Machine-learning estimates, not calculations

At the ML-HSE06 level, the nearest-neighbour pair of substitutional W on the Hf site and P on the Hf sublattice in ferroelectric orthorhombic HfO2 shows a binding energy of the +4 complex of 0.26 eV.
At the ML-HSE06 level, a Hf_Mg substitution next to N replacing an O atom in rock-salt MgO shows an energy gain upon Hf_Mg(+2) + N_O(0) → Hf_Mg–N_O(+2) of 0.16 eV.
At the ML-estimated DFT-HSE06 level, a vacancy of O next to interstitial vanadium (V, which isn't a vacancy) in α-quartz SiO2 in P3221 shows an E$_b$ (V$_{O}^{0}$ + vanadium$_{i}^{+1}$ → (V$_{O}$–vanadium$_{i}$)$^{+1}$, positive = bound) of 0.91 eV.
According to surrogate HSE06, substitutional Y on the Zr site in the first coordination shell of the Ca_Zr substitutional defect in Hf0.5Zr0.5O2 in hafnia's polar orthorhombic form, with Hf and Zr in alternate (001) planes has a binding energy for Ca_Zr(0) + Y_Zr(+1) → Ca_Zr–Y_Zr(+1) of 0.78 eV.
According to ML-HSE06, the nearest-neighbour pair of an extra Mn atom between lattice sites and Ca occupying one Ge site in α-quartz GeO2 in P3121 has a pair binding energy at total charge +1 of 3.04 eV.
At the ML-HSE06 level, a single Cl interstitial next to an extra N atom between lattice sites in tetragonal SrTiO3 shows a fixed-charge binding energy (q = -2) of 0.18 eV.
According to ML-predicted HSE06, Ag on Si's site next to Sb on Si's site in diamond cubic Si in Fd-3m has a binding energy (positive if they attract) (Ag_Si(-1) + Sb_Si(+1) → Ag_Si–Sb_Si(0)) of 0.76 eV.
According to estimated HSE06, a vacant Si site and the K_i defect on neighbouring sites in beta-Si3N4 in P63/m has a binding energy of the pair in charge state 0 of 2.61 eV.
According to ML-predicted HSE06, the Mn_Ga substitutional defect adjacent to substitutional Y on the Ga site in β-Ga2O3 has a complex binding energy, Mn_Ga(+1) + Y_Ga(0) → Mn_Ga–Y_Ga(+1) of 0.11 eV.
According to ML-predicted HSE06, the Lu_Al substitutional defect paired with the Mn-on-Al substitution at nearest-neighbour distance in w-AlN has a pair binding energy at total charge 0 of 0.2 eV.
According to ML-predicted HSE06, the nearest-neighbour pair of a single Nb atom replacing Zn and La occupying one Ga site in InGaZnO4 in P2/m (an ordered alloy) has a binding energy (positive if they attract) (La_Ga(0) + Nb_Zn(+1) → La_Ga–Nb_Zn(+1)) of 0.17 eV.
At the ML-predicted HSE06 level, the Be_Si-V_N complex in sinoite (Si2N2O) shows an energy released by the reaction Be_Si(-2) + v_N(+1) → Be_Si–v_N(-1) of 3.44 eV.